The ML-estimated high-frequency dielectric constant of Cs₃I₂Cl₅ takes the value 2.9.
Typical ML-estimated high-frequency dielectric constant of In₃O₁₄Sb₃Zn₂: 3.1
One useful number: Fe₂Cr₃Mn₂LuO₁₁ has an ML-estimated optical dielectric constant of 5.6.
Caption: scandium palladium fluoride (ScPd₂F₇) unit cell. ML-estimated electronic dielectric constant: 3.5.
SrSe₀.₄O₀.₆ has an ML-estimated dielectric constant ε_∞ of 3.83.
Typical ML-estimated high-frequency dielectric constant of gadolinium erbium oxide (Gd₁.₇Er₀.₃O₃): 3.6